Estimates, from a fitted model

For each compound: ML-estimated hardness [GPa]; ML-estimated volume per atom [Å³]; ML-estimated shear modulus μ [GPa]; ML-estimated formation enthalpy [eV/at.]; ML-estimated melting temperature T_m [kelvins]
SnBi2Te2Se2 | 0.68, 30.2, 19.6, -0.32, 910
ScSi₃ | 6.3, 15.98, 70, -0.39, 1300
MgCuSeCl₂O₃ | 2.5, 16.88, 17.5, -1.4, 860
SrSc₂O₄ | 9, 12.64, 84, -3.7, 2400
SrPrCuV₃ | 3.3, 21.7, 22.5, 0.09, 1100
CoN2 | 17, 8.20, 140, 0.24, 1300
Na₃Cu₃Ta₂S₈ | 2.0, 21.6, 14.5, -1.0, 1000
Si₄Ni₃ | 10, 12.66, 74, -0.39, 1400
Sb23Eu7Pd44 | 3.6, 18.86, 28.8, -0.68, 1300
MgCeCuS₃ | 2.9, 19.95, 34.9, -1.7, 1500
Fe₆Pd₇ | 2.8, 13.73, 67, -0.12, 1600
Hf3Si8N20 | 18, 11.51, 97, -1.1, 2000
MoGe | 7.0, 15.20, 107, -0.20, 1800
NaEuPSe₄ | 1.4, 27.3, 12.0, -1.1, 970
CuCoNiV | 3.2, 11.56, 75, -0.08, 1300
LiPrCl₄ | 0.9, 24.0, 14.1, -2.5, 890